Estimates for ideal, clean interfaces

ZrSiS(001) (P4/nmm)/BeS(100) (F-43m) stack; ML-r2SCAN+rVV10 (remark: this method failed a lab check: work of separation); ideal work of separation 0.75 J/m^2
Mo2C(101) (Pbcn)/CoAl(110) (Pm-3m) stack; ML-r2SCAN+rVV10; ideal work of separation 3.77 J/m^2